Neither calculated nor measured, every value below is a machine-learned model's estimate of what the named method would find. Some random noise has been added.

Estimated defect-defect binding energy for the V_Se defect and substitutional Sn on the Mo site side by side in monolayer MoSe2 (remark: all defects neutral) (ML-estimated HSE06): about 2.4 eV.
For reference, the ML-estimated HSE06 pair dissociation energy (energy needed to split the neutral pair into isolated neutral defects) for the nearest-neighbour pair of a single Au interstitial and substitutional Ni on the Hf site in HfSiO4 is 4.24 eV.
For the defect-pair binding energy for the nearest-neighbour pair of an interstitial Ru atom and the Mo interstitial in InP (F-43m) (remark: all defects neutral), the ML-estimated HSE06 value is about 2.1 eV.
Next is one Te atom in place of a host O atom with C occupying one O site as its nearest neighbour in ZnO, where ML-estimated HSE06 puts the pair binding strength (energy by which the neutral pair lies below its separate neutral constituents) at about 0.89 eV.
The ML-estimated HSE06 functional places the defect-defect binding energy for bixbyite Y2O3 with the Au-on-Y substitution sitting right next to substitutional La on the Y site (remark: all defects neutral) at 0.34 eV.
In the ML-estimated HSE06 description of a single Ca atom replacing Al adjacent to the P-on-O substitution in θ-Al2O3, the binding energy (separated minus paired, all defects neutral) is 0.6 eV.
Within the ML-estimated HSE06 approximation, the pair dissociation energy (energy needed to split the neutral pair into isolated neutral defects) for B at an interstitial site as a nearest neighbour of a single Ti atom replacing Sn in SnO takes the value -0.04 eV.
Property: association energy (energy released on pairing, with all species neutral); system: Au at an interstitial site with the Cu_Ga substitutional defect as its nearest neighbour in GaP; ML-estimated HSE06 value: about 1.2 eV.
The short answer is that the ML-estimated HSE06 binding energy (neutral pair relative to its separate neutral parts, positive if bound) for a pair of adjacent defects in AlN (P63mc) comprising Fe at an interstitial site and C on the N sublattice is about 4.75 eV.
For zinc-blende ZnTe with substitutional Cl on the Te site sitting right next to Bi occupying one Te site, ML-estimated HSE06 gives the neutral binding energy (referenced to the two isolated neutral defects, positive if pairing is favoured) as 1.36 eV.
ML-estimated HSE06 puts the neutral complex binding energy for rhombohedral LaAlO3 with substitutional Pd on the Al site sitting right next to substitutional Mg on the La site at 1.1 eV.
For reference, the ML-estimated HSE06 association energy (energy released on pairing, with all species neutral) for Cu2O with the Sr_Cu substitutional defect sitting right next to W substituting for Cu is 0.8 eV.
Our ML-estimated HSE06 estimate of the pair binding energy (energy of the isolated neutral defects minus that of the neutral pair) for As occupying one F site in the first coordination shell of Be substituting for Ca in fluorite CaF2 is 2.79 eV.
The neutral-state binding energy obtained with ML-estimated HSE06 for Zn at a site normally held by In and Ba substituting for In side by side in InP is 0.26 eV.
At the ML-estimated HSE06 level, the binding energy for vanadium substituting for Te and Al at a site normally held by Te on neighbouring sites in monolayer MoTe2 (remark: all defects neutral) is 0.6 eV.
Note on a single Au atom replacing Mo as a nearest neighbour of the Bi-on-Se substitution in monolayer MoSe2: neutral binding energy (referenced to the two isolated neutral defects, positive if pairing is favoured) with ML-estimated HSE06 is 1.03 eV.
Using ML-estimated HSE06, we find that the binding energy for a defect pair in SnO (P4/nmm) with the Y_Sn substitutional defect next to Pd on the Sn sublattice (remark: all defects neutral) is 0.6 eV.
According to ML-estimated HSE06, the pair binding energy (neutral charge states, negative if unbound) for zinc-blende BAs containing one Bi atom in place of a host As atom and the H-on-As substitution as nearest neighbours equals 0.1 eV.
